# Approximate values from a learned model for known or invented materials (not simulated directly)

With ML-r²SCAN with HSE06 band edges, we obtain for Tm on N's site in TmHf3O3N3 (space group I213) (in the growth that favours it most) (remark: further charges may be stable) a formation energy (EF = Eg/2) of 4.38 eV.